Machine-learning estimates, not calculations

{"formula": "hexagonal MoC(11-20)/orthorhombic Ta3S2(010)", "xc": "ML-predicted r2SCAN+rVV10", "work of separation [J/m²]": 1.43}
{"formula": "tetragonal Cs2HgO2(110)/layered perovskite Ca3Ti2O7(100)", "xc": "ML-predicted r2SCAN+rVV10", "work of separation [J/m²]": 0.56}
{"formula": "orthorhombic FeAl6(100)/cubic FeSi(110)", "xc": "ML-predicted r2SCAN+rVV10", "remark": "this method failed a lab check: work of separation", "work of separation [J/m²]": 3.52}
{"formula": "A15 W(100)/cubic TiC(100)", "xc": "ML-predicted r2SCAN+rVV10", "work of separation [J/m²]": 4.2}